Properties predicted by machine learning for real and hypothetical materials (not simulated directly).

ML-DFT-r2SCAN run on melt-quenched amorphous Zn0.58Ge0.15B0.14Ta0.13O1.415 (remark: a learned potential made the glass) finished: static dielectric constant ε_0 = 12.0
ML-DFT-r2SCAN run on melt-quenched amorphous Hf0.72In0.18Ge0.05Si0.05O1.91 (remark: a learned potential made the glass) finished: static dielectric constant ε_0 = 17.1
ML-DFT-r2SCAN run on melt-quenched amorphous Si0.45Hf0.4Al0.15O1.925 (remark: a learned potential made the glass) finished: static dielectric constant ε_0 = 8.7
ML-DFT-r2SCAN run on melt-quenched amorphous Sn0.36Zn0.34Ga0.3O1.51 (remark: a learned potential made the glass) finished: static dielectric constant ε_0 = 13.7
ML-DFT-r2SCAN run on melt-quenched amorphous SiAlOxNy (Si:Al = 87:13, O:N = 72:28) (remark: a learned potential made the glass) finished: static dielectric constant ε_0 = 5.48
ML-DFT-r2SCAN run on amorphous Mg44Ca29Hf27 oxide (remark: a learned potential made the glass) finished: static dielectric constant ε_0 = 14.0
ML-DFT-r2SCAN run on melt-quenched amorphous SiBAlOxNy (Si:B:Al = 68:18:14, O:N = 59:41) (remark: a learned potential made the glass) finished: static dielectric constant ε_0 = 5.85
ML-DFT-r2SCAN run on melt-quenched amorphous Zr0.42Mg0.33Hf0.25O1.67 (remark: a learned potential made the glass) finished: static dielectric constant ε_0 = 19.2
ML-DFT-r2SCAN run on melt-quenched amorphous AlYMgOxNy (Al:Y:Mg = 53:29:18, O:N = 45:55) (remark: a learned potential made the glass) finished: static dielectric constant ε_0 = 13.7
ML-DFT-r2SCAN run on melt-quenched amorphous Hf0.72Sr0.18Y0.1O1.77 (remark: a learned potential made the glass) finished: static dielectric constant ε_0 = 17.4
ML-DFT-r2SCAN run on melt-quenched amorphous Sb0.59Te0.1S0.31 (remark: a learned potential made the glass) finished: static dielectric constant ε_0 = 35.6
ML-DFT-r2SCAN run on amorphous Nb72Al28 oxide (remark: a learned potential made the glass) finished: static dielectric constant ε_0 = 17.1
ML-DFT-r2SCAN run on melt-quenched amorphous In0.74Ti0.14Si0.12O1.63 (remark: a learned potential made the glass) finished: static dielectric constant ε_0 = 16.0
ML-DFT-r2SCAN run on melt-quenched amorphous Si0.76Hf0.24O2 (remark: a learned potential made the glass) finished: static dielectric constant ε_0 = 5.69
ML-DFT-r2SCAN run on melt-quenched amorphous Ti0.74Pb0.14W0.12O1.98 (remark: a learned potential made the glass) finished: static dielectric constant ε_0 = 28.6
ML-DFT-r2SCAN run on melt-quenched amorphous HfLaOxNy (Hf:La = 85:15, O:N = 61:39) (remark: a learned potential made the glass) finished: static dielectric constant ε_0 = 24.1
ML-DFT-r2SCAN run on amorphous Ta45Si38Hf10Mo7 oxide (remark: a learned potential made the glass) finished: static dielectric constant ε_0 = 10.3
ML-DFT-r2SCAN run on melt-quenched amorphous AlSiOxNy (Al:Si = 73:27, O:N = 42:58) (remark: a learned potential made the glass) finished: static dielectric constant ε_0 = 9.3
ML-DFT-r2SCAN run on melt-quenched amorphous Ga0.38Ge0.07Te0.55 (remark: a learned potential made the glass) finished: static dielectric constant ε_0 = 16.4
ML-DFT-r2SCAN run on amorphous Y59P41 at 2.250 g/cm³ (remark: a learned potential made the glass) finished: static dielectric constant ε_0 = 17.0
ML-DFT-r2SCAN run on melt-quenched amorphous Nb0.58Ta0.22S0.2 (remark: a learned potential made the glass) finished: static dielectric constant ε_0 = 18.7
ML-DFT-r2SCAN run on melt-quenched amorphous Al0.65B0.29Zr0.06O1.53 (remark: a learned potential made the glass) finished: static dielectric constant ε_0 = 7.8
ML-DFT-r2SCAN run on amorphous As18Sb20Te43Se19 (remark: a learned potential made the glass) finished: static dielectric constant ε_0 = 31.3
ML-DFT-r2SCAN run on amorphous N37Al34Si29 oxynitride with 25% N (remark: a learned potential made the glass) finished: static dielectric constant ε_0 = 8.4